# Properties predicted by machine learning for possibly hypothetical materials (not calculations)

With ML-r2SCAN meta-GGA, we obtain for CaGeTe2 (space group P21/c) a Young's modulus E of 38 GPa.